Rough figures, taken from calculations and perturbed at random.

Our approximate DFT-r2SCAN estimate of the top of the highest hop in which the guest moves for vacancy-assisted diffusion of substitutional Sc on Zn sites in ZnO (P63mc, no. 186, wurtzite, singly negative) is 0.6 eV.
We report the approximate r2SCAN (VASP, unrelaxed) segregation energy from the bulk for the indium dopant replacing silicon at site 1 of atomic plane 3 (coordinated by 4 Si) at the interface between silicon and amorphous Ti0.50Si0.50, sample 11 as -0.3 eV.
Checked the approximate DFT-r2SCAN upper bound on the migration barrier (within the (0 1 0) plane) for Si hopping between interstitial positions in HfZrO4 (Pc, no. 7, ordered ferroelectric, net charge +4) and got 2.41 eV.
Within the approximate DFT-HSE06 approximation, the segregation energy (from the interior of In0.25Ga0.75As) for substitutional Mn on the Ga or In site at the In0.25Ga0.75As/GaAs(001) heterointerface (at a coverage of 1.56 × 10¹⁴ atoms cm⁻²) takes the value about 0.02 eV.
Next is a Fe–P defect pair (Fe_{Ga}–P_{N}) in alpha-GaN, where approximate DFT-r2SCAN puts the binding energy (positive if they attract) (Fe_Ga(0) + P_N(+1) → Fe_Ga–P_N(+1)) at 1.1 eV.
Checked the approximate DFT-HSE06 transition level above valence band (0/-1) for Ga on Hf's site in HfZrO4 (Pc, an ordered alloy) and got 0.54 eV.
Here the work of separation for BaI2(101) grown on cubic CdS(110) is given by approximate r2SCAN+rVV10 as 0.69 J/m².
The transition level above valence band (+5/+2) for a N–Zr defect pair (N_{O}–Zr_{Ga}) in monoclinic Ga2O3 (remark: N_O–Zr_Ga(+5) may not be converged; the host may rearrange around N_O–Zr_Ga(+5)), according to approximate DFT-HSE06, is about 0.60 eV.
The short answer is that the approximate DFT-r2SCAN segregation energy per defect for the O-doped Σ13(510) Mo grain boundary (interstitial positions 1 and 2 both occupied) is about -2.7 eV.
Approximate DFT-r2SCAN segregation energy (from the interior of Si) for an interstitial sodium impurity at the film-substrate interface of Si0.5Ge0.5 on Si(111) (at a coverage of 0.65 × 10¹⁴ atoms cm⁻²) (remark: the alloy is an ordered stand-in): -0.24 eV.
The approximate DFT-r2SCAN migration barrier (within the (0 0 1) plane) for Br hopping between interstitial positions in SnO (P4/nmm, no. 129, tetragonal, singly positive) is 0.86 eV.
